compound	space group	theory	remark	result
Ba4Ir2As3	C2/m	ML-r²SCAN	-	R(633 nm) 38.8 %
V(110) on C-ended WC(0001) (tungsten carbide structure)	-	ML-r2SCAN+rVV10	this method failed a lab check	adhesion energy Wad (capped at twice the metal's surface energy) 5.6 J/m²